Machine-learning estimates, not calculations

o-HfO$_2$ (Pca2$_1$), C$_{\mathrm{Hf}}$-S$_{\mathrm{O}}$ pair; ML-predicted HSE06 (remark: shallow levels aren't counted); charge-state transition level (-6/-5) referenced to the VBM 5.96 eV